A machine-learned model estimated all of the following values to approximate the stated functional; they are not calculations or measurements. Some random noise has been added.

Based on ML-estimated r²SCAN+rVV10, the work of adhesion (energy per area to part the interface into relaxed surfaces, leaving the impurity where the energy is lower) for the Sn(100)/NbN(001) (rock salt type) stack with 9.3 atoms of hydrogen per square nanometre between the layers (remark: this method has passed no lab check, and failed one on pairs that react) is estimated at about 0.58 J/m2.
For the relaxed work of adhesion for a layer of Os(0001) on a substrate of Ga₂O₃(100) (β-gallia structure) with 3.8 chromium atoms per square nanometre sandwiched between them (remark: this method failed a lab check: a work of adhesion's change between two substrates), the ML-estimated r²SCAN+rVV10 value is 1.68 J/m2.
Our ML-estimated r²SCAN+rVV10 estimate of the interfacial work of separation for RuO₂(101) (rutile type) coated with Ru(0001), with 5.1 atoms of hydrogen per square nanometre at the boundary (remark: this method has passed no lab check, and failed one on pairs that react) is 2.5 J/m2.
In the case of Tl(0001)/HfO₂(210) (polar orthorhombic hafnia structure) with 13.1 atoms of phosphorus per square nanometre between film and substrate (remark: this method failed a lab check: a work of adhesion's change between two substrates), the relaxed separation energy per unit area from ML-estimated r²SCAN+rVV10 is 0.78 J/m2.
For reference, the ML-estimated r²SCAN+rVV10 impurity-modified work of separation for the Co(0001)/ZrO₂(1̄11) (baddeleyite structure) boundary decorated with silicon at a coverage of 0.47 ML (remark: this method failed a lab check: a work of adhesion's change between two substrates) is 1.15 J/m2.
The ML-estimated r2SCAN meta-GGA value of the work of separation after relaxation for a film of Cu(001) on V-terminated V₂AlC(0001) (211 MAX type) with boron at a coverage of 0.62 ML at the interface (remark: not checked against measurements) is 3.9 J/m2.
The relaxed work of separation (impurity left on the energetically preferred surface) that ML-estimated r²SCAN+rVV10 assigns to the Pd(111)/PdCoO₂(011̄2) (delafossite type) interface with aluminum impurities at 1.4e15 cm⁻² (remark: this method has passed no lab check, and failed one on pairs that react) is about 3.4 J/m2.
Applied to Bi(0001) on NbO(110) (niobium monoxide type) with boron impurities at 5.5e14 cm⁻² trapped beneath the film (remark: this method has passed no lab check, and failed one on pairs that react), ML-estimated r²SCAN+rVV10 gives the relaxed separation work (lower of the values for leaving the impurity on the film or on the substrate) as 0.9 J/m2.
When a layer of Mo(110) on a substrate of Si-terminated CoSi(111) (FeSi type) with an amount of oxygen equivalent to 1/4 ML sandwiched between them (remark: this method has passed no lab check, and failed one on pairs that react) is treated with ML-estimated r²SCAN+rVV10, the work of separation after relaxation is 3.2 J/m2.
